Values estimated by a neural network for real and hypothetical materials (not calculations)

Formula; Functional; Remark; Static dielectric constant
amorphous Y50Hf31La19 oxide; ML-DFT (r2SCAN); a learned potential made the glass; 20.3
amorphous Zr59Ta28Si13 oxide; ML-DFT (r2SCAN); a learned potential made the glass; 18.7
a-SnO2–B2O3–Bi2O3–Ga2O3 (71.8 mol% SnO2, 11.5 mol% B2O3, 9.6 mol% Bi2O3, 7.1 mol% Ga2O3); ML-DFT (r2SCAN); a learned potential made the glass; 14.4
a-SiO2–TiO2–SrO–ZrO2 (30 mol% SiO2, 26 mol% TiO2, 23 mol% SrO, 21 mol% ZrO2); ML-DFT (r2SCAN); a learned potential made the glass; 13.5
a-Nb29Mg4Se67 (at.%); ML-DFT (r2SCAN); a learned potential made the glass; 16.2
a-ZnO–ZrO2 (50 mol% ZnO, 50 mol% ZrO2); ML-DFT (r2SCAN); a learned potential made the glass; 19.8
a-Si0.56B0.27Ca0.17O1.38N0.21; ML-DFT (r2SCAN); a learned potential made the glass; 5.87
a-SnO2–SiO2–In2O3–ZnO (51.9 mol% SnO2, 29.8 mol% SiO2, 10.5 mol% In2O3, 7.7 mol% ZnO); ML-DFT (r2SCAN); a learned potential made the glass; 11.6
a-Ge7As37Sb23S33 (at.%); ML-DFT (r2SCAN); a learned potential made the glass; 17.5
a-In7Sn5Te14Se74 (at.%); ML-DFT (r2SCAN); a learned potential made the glass; 15.7
amorphous Al39In32Si29 oxide; ML-DFT (r2SCAN); a learned potential made the glass; 9.1
a-La2O3–Ta2O5–Nb2O5 (45 mol% La2O3, 32 mol% Ta2O5, 23 mol% Nb2O5); ML-DFT (r2SCAN); a learned potential made the glass; 21.3
a-Ge22Sb13Te7Se58 (at.%); ML-DFT (r2SCAN); a learned potential made the glass; 12.9
a-HfO2–Sc2O3 (79.5 mol% HfO2, 20.5 mol% Sc2O3); ML-DFT (r2SCAN); a learned potential made the glass; 19.8
a-SiO2–GeO2–B2O3 (74.9 mol% SiO2, 22.6 mol% GeO2, 2.6 mol% B2O3); ML-DFT (r2SCAN); a learned potential made the glass; 4.12
a-GeO2-SiO2 (molar ratio 77:23); ML-DFT (r2SCAN); a learned potential made the glass; 5.12